We used a machine-learned model to estimate what the named method would give for every value below; these are not calculations or measurements. Some random noise has been added.

For a system consisting of Si3N4 (P63/m) containing Sb on the N sublattice and the C-on-Si substitution as nearest neighbours, the estimated HSE06 binding energy (drop in energy from two distant neutral defects to one neutral pair) is 2.6 eV.
[estimated HSE06] The defect-pair binding energy for the nearest-neighbour pair of C occupying one Ga site and Br on the As sublattice in GaAs (F-43m) (remark: all defects neutral) is 1.1 eV.
Within estimated HSE06, the neutral-state binding energy for an adsorbed Mn atom and a single Ni adatom on neighbouring sites in monolayer WSe2 comes to about 1.6 eV.
With exchange and correlation described by estimated HSE06, the pairwise binding energy for the 1NN complex of Ti on the Y sublattice with Bi at a site normally held by Y in bixbyite Y2O3 (remark: all defects neutral) is about 1.1 eV.
